Values estimated by a neural network for real and hypothetical materials

* SrBa7Te4O20 [P1]: ML-r2SCAN meta-GGA effective mass of electrons 0.6 m_e
* Bi2Si4O11 [C2/m]: ML-HSE06 with spin-orbit coupling where it matters effective mass of electrons 1.3 m_e
* YRbTeS [R3m]: ML-r2SCAN+rVV10 effective mass of electrons 0.5 m_e
* FeCr2Ca2Ba2F17 [R3c]: ML-r2SCAN+U effective mass of electrons 48 m_e
* Ba2RaMnSn5O14 [C2/m]: ML-r2SCAN+U effective mass of electrons 0.3 m_e
* C11H13Ga5 [P-1]: ML-r2SCAN+rVV10 effective mass of electrons 1.7 m_e
* NOPF6 [P-1]: ML-r2SCAN+rVV10 effective mass of electrons 20 m_e
* Gd3NbO7 [C2221]: ML-r2SCAN meta-GGA effective mass of electrons 1.8 m_e
* Ti5Cl8N10 [P21]: ML-r2SCAN+rVV10 effective mass of electrons 10 m_e
* Mg6BiLaO9 [P-1]: ML-r2SCAN meta-GGA effective mass of electrons 0.9 m_e
* TiAlScO5 [P4/nmm]: ML-r2SCAN meta-GGA effective mass of electrons 1.4 m_e
* RhSrRaF7 [P1]: ML-r2SCAN meta-GGA effective mass of electrons 8 m_e